Neural-network predictions for possibly hypothetical materials.

Within ML-r2SCAN, quasi-harmonic to first order, GeNbSe6 (No. 2) is found to have a direction-averaged linear expansion coefficient αL(300 K) computed with the r2SCAN functional of 15.1 10⁻⁶/K.

non-crystalline Si26Sb16Se58 was studied in ML-r2SCAN+D3 (remark: a learned potential made the glass), where its predicted band gap excluding tail states equals 1.92 eV.